Machine-learning estimates (not calculations).

At the ML-DFT-HSE06 level, the point defect V$_\text{O}$ in triclinic RbPrHP$_3$O$_{10}$ in P$\bar{1}$ (remark: further charges may be stable; 4f levels left out) shows a charge-state transition level (0/+) referenced to the VBM of 2.7 eV.
At the ML-r2SCAN with HSE06 band edges level, the point defect V$_\text{F}$ in orthorhombic Hg$_2$XeF$_6$ in Cmce (remark: further charges may be stable) shows a charge-state transition level (0/+) referenced to the VBM of 1.9 eV.
At the ML-r2SCAN with HSE06 band edges level, the point defect Ag$_\text{Zn}$ in tetragonal K$_2$ZnCl$_4$ in I4/mmm (remark: further charges may be stable) shows a charge-state transition level (0/+) referenced to the VBM of 0.8 eV.
At the ML-DFT-HSE06 level, Ta on Hf's site in Hf9Sn2PbO24 in C2 (remark: further charges may be stable) shows a charge-state transition level (0/+) referenced to the VBM of 3.4 eV.
At the ML-DD-RSH-CAM level, the point defect V$_\text{O}$ in orthorhombic TiO(CO$_3$) in Imma (remark: further charges may be stable) shows a charge-state transition level (0/+) referenced to the VBM of 4.7 eV.
At the ML-DFT-HSE06 level, the point defect Bi$_\text{Ge}$ in rhombohedral Al$_6$Ge$_5$ in R$\bar{3}$c (remark: further charges may be stable) shows a charge-state transition level (0/+) referenced to the VBM of 0.8 eV.
At the ML-DD-RSH-CAM level, the point defect V$_\text{S}$ in monoclinic Sr$_2$PtSnS$_6$ in P2$_1$/c (remark: further charges may be stable) shows a charge-state transition level (0/+) referenced to the VBM of 1.0 eV.
According to ML-r2SCAN with HSE06 band edges, the point defect O$_\text{N}$ in hexagonal AlN in P6$_3$mc (remark: further charges may be stable) has a charge-state transition level (0/+) referenced to the VBM of 5.1 eV.
At the ML-r2SCAN with HSE06 band edges level, the point defect Cu$_\text{i}$ in monoclinic PdP$_2$ in C2/c (remark: further charges may be stable) shows a charge-state transition level (0/+) referenced to the VBM of 1.0 eV.
According to ML-DFT-HSE06, the point defect In$_\text{Zn}$ in orthorhombic SrCaZnBi$_2$ in Cmc2$_1$ (remark: further charges may be stable) has a charge-state transition level (0/+) referenced to the VBM of 0.3 eV.
According to ML-DD-RSH-CAM, the point defect La$_\text{Sr}$ in triclinic Sr$_3$TmAl$_3$O$_9$ in P1 (remark: further charges may be stable; 4f levels left out) has a charge-state transition level (0/+) referenced to the VBM of 6.9 eV.
At the ML-DD-RSH-CAM level, the point defect V$_\text{N}$ in monoclinic Rb$_6$Np$_3$TcN$_9$ in P2$_1$/c (remark: further charges may be stable) shows a charge-state transition level (0/+) referenced to the VBM of 1.3 eV.